Surrogate-model predictions for real and hypothetical materials (not simulated directly).

| Compound | Space group | Theory | Limiting efficiency of a 0.5-micrometre-thick solar cell based on the direct absorption spectrum [%] |
|---|---|---|---|
| In2NaCuF6 | Fm-3m | ML-r2SCAN+rVV10 shifted to the HSE06 gap | 8.5 |
| PdFeCs2S4 | Fddd | ML-r2SCAN+rVV10 shifted to the HSE06 gap | 23.7 |
| Ca4SrAl2Si3O14 | P1 | ML-r2SCAN shifted to the HSE06 gap | 0.0 |
| B12H12CoN2Se6V2 | P-1 | ML-r2SCAN+rVV10 shifted to the HSE06 gap | 12.3 |
| C12H11Br2WO4 | P-1 | ML-r2SCAN+rVV10 shifted to the HSE06 gap | 11.1 |
| Mg3Cs4CI3Br9 | Pnma | ML-r2SCAN+rVV10 shifted to the HSE06 gap | 0.0 |
| antimony(III) fluoride | Pmn2_1 | ML-r2SCAN shifted to the HSE06 gap | 0.0 |
| CdCON2H4Cl2 | P-1 | ML-r2SCAN+rVV10 shifted to the HSE06 gap | 0.0 |
| NbCuBi2O6 | P2_1/c | ML-r2SCAN shifted to the HSE06 gap | 7.8 |
| HfNpN2Te | P2_1/m | ML-r2SCAN shifted to the HSE06 gap | 26.3 |
| Fr2ReBr6 | Fm-3m | ML-r2SCAN+U+rVV10 shifted to the HSE06 gap | 3.0 |
| C22H20N6NiS4 | P-1 | ML-r2SCAN+rVV10 shifted to the HSE06 gap | 9.7 |
| Cd3Cs7Cl13 | P-1 | ML-r2SCAN+rVV10 shifted to the HSE06 gap | 0.0 |
| Ho4Te3O10Mn6 | C2/c | ML-r2SCAN shifted to the HSE06 gap | 17.0 |
| Mn2RaSb2 | I4/m | ML-r2SCAN+rVV10 shifted to the HSE06 gap | 21.2 |
| Ge3Hf3O8 | C2/m | ML-r2SCAN+U shifted to the HSE06 gap | 12.3 |